Crystal; Theory; Remark; Ec(second layer) - Ec(first layer) [eV]
interface of In0.375Ga0.625As0.1875Sb0.8125 with In0.25Al0.75Sb on GaSb(001); ML-HSE06 + spin-orbit coupling; this method failed a lab check; 0.77